# Values estimated by a neural network for possibly hypothetical materials (not simulated directly)

Crystal & Symmetry & Case & Theory & Remark & Result \\
\hline
Rh with Co in solid solution (400 K) & - & - & ML-r2SCAN meta-GGA & - & ΔG_seg at grain boundaries -0.18 eV \\
NiRh8Zn2 & C2/m & - & ML-r2SCAN meta-GGA & - & estimated band gap E_g 0.00 eV \\
Ge5H4O3 & P2_1/c & - & ML-r²SCAN+rVV10 & - & electron band mass 0.88 m₀ \\
crystalline Nb3Ti/a-HfSiO4 interface & - & - & ML-r2SCAN meta-GGA & a learned potential made the glass & unrelaxed work of adhesion 2.56 J m⁻² \\
FrZnScAs6O18 & P2_12_12_1 & - & ML-r²SCAN+U & - & hole effective mass m_p* 15.9 m₀ \\
amorphous N41H28Al31 at 2.522 g/cm³ & - & - & ML-r2SCAN meta-GGA & a learned potential made the glass & total dielectric constant (electronic + ionic) 7.47 \\
CuAlSi2As4 & I-42m & (102) facet & ML-r2SCAN meta-GGA & - & valence band maximum below the vacuum level 5.03 eV \\
YRhTe & F-43m & (311) facet & ML-RPBE & - & DFT (RPBE) adsorption energy for H* -0.25 eV \\
P63/mmc TiSe(10-10) on Ia-3 Y2O3(110) & - & - & ML-r²SCAN+rVV10 & this method failed a lab check & W_sep 0.88 J m⁻² \\
Pt2Ga3 contact on AlN(10-10) & - & - & ML-r2SCAN meta-GGA & - & γ_int 1.86 J m⁻² \\
Te6S & C2/c & (100) facet & ML-r2SCAN meta-GGA & - & workfunction 4.84 eV \\
a-Se0.44Si0.43As0.1S0.03 & - & - & ML-r²SCAN+rVV10 & a learned potential made the glass & formation energy E_f -0.24 eV per atom \\
Sr0.5Pb0.5Zr0.25Ge0.75O3/LaScO3, strained to GdScO3 (001) & - & - & an ML model of a dielectric-dependent hybrid + spin-orbit coupling & this method failed a lab check & valence band lineup (Sr0.5Pb0.5Zr0.25Ge0.75O3 measured from LaScO3) 0.62 eV \\
Mo3In3Si2Sb & C2 & (001) facet & ML-r²SCAN+rVV10 & - & surface energy σ 1.43 J m⁻² \\
Pd2ZrSb & P6_3/mmc & - & ML-r2SCAN meta-GGA & - & E_f -0.74 eV per atom \\
Ba4NiGa3 & Pmm2 & (112) facet & ML-r2SCAN meta-GGA & - & surface energy σ 0.46 J m⁻² \\